At the ML-r2SCAN+U level, Be2CuBO4 (11-20) (P-3m1) shows an ionization energy of 4.93 eV.
At the ML-r2SCAN level, HfInSbS5 (010) (P2_1/m) shows an ionization energy of 6.06 eV.
According to ML-r2SCAN+rVV10, ZnNO2Cl3 (0001) (P6_3/m) has an ionization energy of 7.59 eV.
At the ML-r2SCAN level, WTbO4Br (010) (P-1) (remark: 4f levels left out) shows an ionization energy of 7.63 eV.
At the ML-r2SCAN level, the (100) facet of InNbO4 (indium niobate) (I4_1md) shows an ionization energy of 7.63 eV.
According to ML-r2SCAN, La3GdN4 (021) (P2/c) has an ionization energy of 2.81 eV.
At the ML-r2SCAN level, the (001) surface of KLuF4 (Pmma) shows an ionization energy of 6.77 eV.
At the ML-r2SCAN level, SnTiF6 (001) (P-1) shows an ionization energy of 7.74 eV.
At the ML-r2SCAN level, Hf4Au3K5O12 (20-1) (C2/m) shows an ionization energy of 3.89 eV.
At the ML-r2SCAN+rVV10 level, Hf3Lu6N10 (010) (Amm2) shows an ionization energy of 3.59 eV.
According to ML-r2SCAN+rVV10, ordered K0.4Rb0.6MgBr3 (310) (I-4c2) has an ionization energy of 6.50 eV.
According to ML-r2SCAN+D4, Fe2Mg2Te2S2O9 (100) (P2_12_12_1) has an ionization energy of 5.27 eV.
At the ML-r2SCAN+rVV10 level, CdTe2Br2 (010) (P-1) shows an ionization energy of 5.82 eV.
At the ML-r2SCAN level, AlCdPTe (11-20) (R3m) shows an ionization energy of 5.39 eV.
According to ML-r2SCAN, the (001) surface of HfSiO4 (I41/amd) has an ionization energy of 7.85 eV.
According to ML-r2SCAN+rVV10, Cd2MgO2S (10-1) (C2/c) has an ionization energy of 5.69 eV.